Estimated by a model fitted to DFT

surrogate HSE06 run on Cu2O (Pn-3m), interstitially diffusing Sc [+3], cuprite finished: migration enthalpy = 0.54 eV
ML-estimated HSE06 run on wurtzite ZnO (P63mc), Mg replacing a Zn atom paired with Si at an O site (remark: shallow levels aren't counted) finished: transition level for +2/+1 relative to the VBM = 1.04 eV